Machine-learning estimates, not calculations

Compound; Functional; Remark; Ideal work of separation [J m⁻²]
C2/c MgGeO3(110) on P42/nmc ZrO2(001); estimated r2SCAN+rVV10; -; 1.1
fcc Pt(111) grown on trigonal SiTe2(0001); estimated r2SCAN+rVV10; -; 1.96
Fd-3m ScNi2(100) on Fmmm Cs2P3(001); estimated r2SCAN+rVV10; this method failed a lab check: work of separation; 0.59
Fd-3m YPt2(111) on Pm-3m TmIn3(100); estimated r2SCAN+rVV10; -; 3
Fm-3m Au(111) on Pnma SrH2(100); estimated r2SCAN+rVV10; this method failed a lab check: work of separation; 1.29
R32 Ni3Se2(10-11) on Pbcm PbO(100); estimated r2SCAN+rVV10; this method failed a lab check: work of separation; 0.34
fcc Pt(111) grown on orthorhombic Ba2ZnAs2(010); estimated r2SCAN+rVV10; this method failed a lab check: work of separation; 1.88
C15 NdMg2(111) grown on bcc Na(110); estimated r2SCAN+rVV10; -; 0.92
Fddd TiSi2(001) on P-3m1 CaCd2Sb2(0001); estimated r2SCAN+rVV10; this method failed a lab check: work of separation; 1.51
monoclinic Pd7Se2(001) grown on cubic LaRu2(110); estimated r2SCAN+rVV10; -; 3.37
fcc Co(110) grown on cubic Fe3O4(110); estimated r2SCAN+rVV10; -; 2.91
P63/mcm Y5Ge3(10-10) on P63/mmc V2AlC(10-10); estimated r2SCAN+rVV10; -; 2.03